Estimates from a network trained on simulations for known or invented materials (not first-principles results)

| formula | symmetry | system | theory | remark | result |
|---|---|---|---|---|---|
| KCaBi intermetallic | P4/nmm, #129 | (001)-oriented surface | ML-RPBE | - | adsorption energy of atomic oxygen at the GGA-RPBE level 0.83 eV |
| CaMg3SiN4 | I4_1/a, #88 | La substitutional on Ca (La(Ca)) | ML-r²SCAN with HSE06 band edges | further charges may be stable | (+1/0) level relative to the valence band maximum 3.48 eV |